Estimates for ideal, clean interfaces

ML-predicted r²SCAN+rVV10 gives cubic Ag(111) on a cubic NiMnSb(110) substrate a work of separation of 1.89 J/m². ML-predicted r²SCAN+rVV10 gives hexagonal WC(11-20) on a cubic K(110) substrate a work of separation of 1.3 J/m². ML-predicted r²SCAN+rVV10 gives P6/mmm LaZn5(0001) on C2/c Ta2O5(100) (remark: this method failed a lab check: work of separation) a work of separation of 1.36 J/m². ML-predicted r²SCAN+rVV10 predicts that orthorhombic Ti3B4(001) on a trigonal CaI2(0001) substrate (remark: this method failed a lab check: work of separation) has a work of separation of 0.3 J/m².